Estimates, from a fitted model

For each compound: ML-estimated band gap [electronvolts]; ML-estimated fusion temperature [kelvins]
La0.437Li0.437Sr0.0938Ca0.0312TiO3, 3.48 1853
InTe2PO8, 4.25 1117
MgGa2GeSe6, 2.50 1093
Ba5Co4O4Te7, 0.56 1330
SrAg2SnSe4, 1.23 1111
FeP0.25V0.75O4, 1.87 1342
Cd8B5S15F, 2.76 1117
K0.4Li0.6Zn2BBr2O3, 5.90 1028
SrZnGeS4, 3.44 1311
Na3Al3Ge7Se20, 2.52 893
Br10Cu2K2Te, 1.73 571
CrPt2S2I3, 0.98 963
Rb4PbCl6, 4.30 841
Bi2Cs2Mn0.85S5Zn0.15, 1.22 1070
Nb1.5Fe1.5Sb, 0.36 1793
TlSeF, 1.89 648
NaInS1.7Se0.3, 2.84 1183
Zn0.19Mn0.81Ga2Se4, 2.51 1267
CaLaTe2BrO6, 3.71 1283
Dy1.8Er0.2Hf2O7, 5.07 2578
La2FeGaO6, 2.23 1942
RbGeP, 1.23 950
Te0.1W0.9S2, 1.82 1465
Eu6SSe5, 1.98 2049